Approximate values: calculated results with some random noise added.

For the interfacial work of separation for the Sn(100)/B-terminated NbB₂(0001) (aluminium diboride structure) interface, the approximate r2SCAN+rVV10 value is 1.8 J m-2.
The approximate HSE06 value of the 3D migration energy barrier E_m for interstitial Mn (Mnᵢ) diffusion in Ge (Fd-3m, diamond-cubic, 2+ charge state, unpaired electrons: 5) is about 0.94 eV.
The approximate HSE06 number for the pairing energy (Fermi energy at the conduction band edge, energy cost of separating the pair) of a substitutional As dopant complexed with a substitutional Ga dopant in Si-I is 0.55 eV.
Applied to the MoTe₂/PtSeTe vdW heterojunction, approximate r2SCAN+rVV10 with HSE06 band edges gives the conduction-band edge of MoTe₂ above that of PtSeTe as about -0.01 eV.
Estimated highest TS energy among impurity hops for Cl migration by the vacancy mechanism in ZrO2 (P21/c, monoclinic, on O's site, paired with a vacancy of O, charge +3) (approximate HSE06): 1.91 eV.
Approximate r2SCAN predicts the upper limit of the migration energy for three-dimensional diffusion for interstitial Zn (Znᵢ) diffusion in F3 Y1 (Pnma, orthorhombic, 2+ charge state) to be 1.99 eV.
If approximate HSE06 is used for a substitutional Si impurity at the La site complexed with an O vacancy in hexagonal La₂O₃ (remark: the host may rearrange around Si_La–v_O(-3)), the resulting ε(3−/2−) − E_v is about 4.4 eV.
For a vacancy of O next to a vacancy of Zr in monoclinic ZrO2 (P21/c), approximate r2SCAN gives the ΔE relative to the closest pair (lowest found, q = -2, d = 4.91 Å) as about 1.6 eV.
For an interstitial copper impurity at the film-substrate interface of Si₀.₅Ge₀.₅ on Si(001) (1.69×10¹⁴ cm⁻²) (remark: another sort of site lies lower; the alloy is an ordered stand-in), approximate HSE06 gives the segregation energy from bulk Si as about 0.0 eV.
With exchange and correlation described by approximate r2SCAN, the ΔE relative to the closest pair (lowest found, q = +2, d = 3.85 Å) for P on Si's site next to P on Si's site in diamond cubic Si (Fd-3m) is about -0.5 eV.
